Rough figures, taken from calculations and perturbed at random

formula; system; functional; transition level above valence band (0/-1) [eV]
monoclinic HfO2; Ti on the Hf sublattice with Sn on the Hf sublattice as its nearest neighbour; approximate HSE06; 3.87